1. K2GdIO6 (P21/c): ML-r2SCAN meta-GGA cohesive energy 4.25 eV/atom